Machine-learning estimates, not calculations

Within estimated r2SCAN+rVV10, a CrB-type NiB(010)/orthorhombic P(010) junction (remark: this method failed a lab check: work of separation) is found to have a work of separation of 1.13 J m-2.
Within estimated r2SCAN+rVV10, a cubic NbO(100)/emplectite BiCuS2(001) junction (remark: this method failed a lab check: work of separation) is found to have a work of separation of 2.28 J m-2.
an orthorhombic ScGe(010)/bcc Mo(110) junction was studied in estimated r2SCAN+rVV10, where its work of separation equals 3.12 J m-2.
Within estimated r2SCAN+rVV10, a hexagonal WC(11-20)/cubic SrPd2(110) junction is found to have a work of separation of 3.1 J m-2.
Within estimated r2SCAN+rVV10, C2/c SrAl4O7(001) on Fm-3m Na2O(110) is found to have a work of separation of 1.51 J m-2.
Within estimated r2SCAN+rVV10, a monoclinic SrNb2O6(010)/orthorhombic LaFeO3(100) junction is found to have a work of separation of 1.8 J m-2.
a CaCu5-type YCo5(0001)/rhombohedral Ti2O3(01-12) junction was studied in estimated r2SCAN+rVV10, where its work of separation equals 2.38 J m-2.
Within estimated r2SCAN+rVV10, an orthorhombic PtSi(100)/cubic CsAu(100) junction (remark: this method failed a lab check: work of separation) is found to have a work of separation of 1.29 J m-2.